Values estimated by a neural network for real and hypothetical materials (not first-principles results)

Cs₂ZrTe₃ (P2₁/c) / ML-r2SCAN+SOC / linear spin-splitting coefficient for holes: 0.000 eV Å
KBiP₂Se₇ (C2) / ML-r2SCAN+SOC / linear spin-splitting coefficient for holes: 0.265 eV Å
RbFrCdH₄ (Cmcm) / ML-r2SCAN+SOC / linear spin-splitting coefficient for holes: 0.000 eV Å
Ca2NbN3 (C2/m) / ML-r2SCAN+SOC / linear spin-splitting coefficient for holes: 0.000 eV Å
Bi₃Te₅H₁₁C₈O₇ (Ibam) / ML-r2SCAN+SOC / linear spin-splitting coefficient for holes: 0.000 eV Å
N₂₀H₁₄O₂ (P1̄) / ML-r2SCAN+SOC / linear spin-splitting coefficient for holes: 0.000 eV Å
C9H9BO3 (P-1) / ML-r2SCAN+SOC / linear spin-splitting coefficient for holes: 0.000 eV Å
KAl(PO₄)F (P1̄) / ML-r2SCAN+SOC / linear spin-splitting coefficient for holes: 0.000 eV Å
LiScSnS3 (P21/m) / ML-r2SCAN+SOC / linear spin-splitting coefficient for holes: 0.000 eV Å
BaMg₂As₂ (P3̄m1) / ML-r2SCAN+SOC / linear spin-splitting coefficient for holes: 0.000 eV Å
C₂₆H₃₆N₂O₂ (P1̄) / ML-r2SCAN+SOC / linear spin-splitting coefficient for holes: 0.000 eV Å
Rb2ZrCl4F2 (C2/m) / ML-r2SCAN+SOC / linear spin-splitting coefficient for holes: 0.000 eV Å